Crystal & Symmetry & System & Method & Remark & Result \\
\hline
a-Al$_{0.68}$Hf$_{0.32}$O$_{0.482}$N$_{0.786}$ & - & - & ML-r2SCAN+rVV10 & a learned potential made the glass & energy of formation -2.15 eV per atom \\
HfCa$_{16}$Ge$_{15}$O$_{48}$ & P$\bar{1}$, no. 2 & neutral O vacancy, under oxygen-rich conditions & ML-r²SCAN & - & formation enthalpy 4.72 eV \\
cubic LiAlSi (100) with a rhombohedral Ca$_2$Pt$_3$O$_8$ (0001) overlayer & - & - & ML-r2SCAN+rVV10 with HSE06 band edges & - & valence band step from the substrate to the film -1.77 eV \\
Ga$_8$Al$_3$SiGe$_{16}$ & R$\bar{3}$m, no. 166 & - & ML-r²SCAN & - & intraband plasma frequency 2.01 eV \\
C10H11NO4S & P-1 & N on H's site & ML-HSE & further charges may be stable & (0/+) charge transition level above the VBM 0.41 eV \\
C2S (Ca$_2$SiO$_4$) & P2$_1$/c, no. 14 & interstitial O & ML-r2SCAN with HSE06 band edges & further charges may be stable & acceptor ionization energy (-/0) 2.78 eV \\
Zn0.5Cd0.0625Mg0.4375S0.25Se0.75/InAs0.5P0.5 on GaSb(001) & - & - & ML-HSE06+SOC & this method failed a lab check & conduction band step from the first layer to the second layer -0.72 eV \\
Fd-3m LaRh2(110) on Fm-3m Na2S(111) & - & - & ML-r2SCAN+rVV10 with HSE06 band edges & this method failed a lab check & n-type Schottky barrier height 0.35 eV \\